ML estimates for real and hypothetical materials.

## La2NpTaN6 (space group I4/m, #87), N-on-Np antisite defect
ML-DFT-HSE06 results
remark: further charges may be stable
transition level above valence band (+1/0): 0.86 eV

## Cs2UO2(P2O7) (space group Pmmn, #59), N incorporated on the O sublattice, in the growth that favours it most
ML-r2SCAN with HSE06 band edges results
remark: further charges may be stable
formation energy with Fermi level in mid gap: 2.93 eV

## β-(Al0.75Ga0.25)2O3/β-(Al0.375Ga0.625)2O3 interface, (−201) orientation, at the in-plane lattice constant of β-Ga2O3
an ML model of a dielectric-dependent hybrid with spin–orbit coupling results
remark: this method failed a lab check
hole barrier from the first layer into the second: -0.25 eV

## CdIn5O8 (space group F-43m, #216)
ML-DFT-r2SCAN results
shear modulus: 42.2 GPa

## Au2Ga in contact with AlN(0001)
ML-r2SCAN with HSE06 band edges results
remark: this method failed a lab check
electron barrier: 2.48 eV

## CrCoAg2S4 (space group P-1)
ML-DFT-HSE06 results
estimated band gap: 1.38 eV

## MgMn2Ni4Ge2O11 (space group P21)
ML-r2SCAN+U results
hole mass: 10.2 m_e

## interface between Hf0.6Mg0.4O1.6 and 4H-SiC
ML-r2SCAN with hybrid band edges results
remark: a learned potential made the glass; this method failed a lab check
electron barrier: 0.81 eV

## In0.625Al0.375As0.5625P0.4375/Al0.875Ga0.125As0.6875Sb0.3125 on In0.5625Al0.4375P(001)
ML-HSE06 with spin–orbit coupling results
remark: this method failed a lab check
electron barrier from the first layer into the second: 0.11 eV

## MoMnGaC (0001) (space group P-6m2, #187)
ML-DFT-r2SCAN results
work function: 4.53 eV

## NF3·2HF (1-10) (space group P1, #1)
ML-r2SCAN+rVV10 results
surface energy: 0.10 J/m²

## LaPd3 in contact with InP(001)
ML-r2SCAN with HSE06 band edges results
remark: this method failed a lab check
electron barrier: 0.22 eV